Surrogate-model predictions

zinc-blende ZnTe, Ti_Zn substitution beside Sr in place of one Zn atom by ML-HSE06 -> binding energy at E_F = mid-gap 0.13 eV
polar orthorhombic HfO2, nearest-neighbour configuration of an extra O atom between lattice sites and a single Mg atom replacing Hf by ML-HSE06 -> binding energy for E_F pinned at the host's own trapped hole's level 0.51 eV
4H-SiC, Cr_i-F_i pair by ML-estimated HSE06 -> reaction energy gain for Cr_i(+2) + F_i(+1) → Cr_i–F_i(+3) 0.07 eV
crystalline InGaZnO4, with Ga and Zn ordered in rows, vacant In site and the La-on-Ga substitution on neighbouring sites by ML-HSE06 -> equilibrium binding energy at the conduction band's bottom 0.48 eV